Crystal, Space group, Functional, Remark, Highest-frequency Γ mode without LO–TO splitting [cm^-1]
Nd(TeO3)Cl, Pnma, ML-HSE06 hybrid DFT, without LO-TO splitting, 841
CoFeO7Se2, C2, ML-r²SCAN+U, without LO-TO splitting, 861
Rb4La3YS8, R-3m, ML-r²SCAN+rVV10, without LO-TO splitting, 274
O6Ta2Zn, P-31m, ML-r²SCAN+U, without LO-TO splitting, 782
O8Se16Tl15, C2/m, ML-r2SCAN meta-GGA, without LO-TO splitting, 721
Cu3As, Pmmn, ML-r2SCAN meta-GGA, without LO-TO splitting, 218
B2Ni, P6/mmm, ML-r2SCAN meta-GGA, without LO-TO splitting, 905
O5PdS, C2/c, ML-r2SCAN meta-GGA, without LO-TO splitting, 1161
B4Ca2Cu3HfO13, C2/c, ML-r2SCAN meta-GGA, without LO-TO splitting, 1332
AmO9Ra3Sc2, R-3m, ML-r2SCAN meta-GGA, without LO-TO splitting, 706
AlNaSe2, I-42d, ML-r2SCAN meta-GGA, without LO-TO splitting, 375
NiZrO3, R3c, ML-r²SCAN+U, without LO-TO splitting, 724
B2O4Sr, P21/m, ML-r²SCANh, without LO-TO splitting, 1302
KS8V5, Cm, ML-r²SCAN+rVV10, without LO-TO splitting, 404
ordered Ba0.75Sr2.25AlO4Cl, P422, ML-r2SCAN meta-GGA, without LO-TO splitting, 800
HgAl2Se2, P-6m2, ML-r²SCAN+rVV10, without LO-TO splitting, 464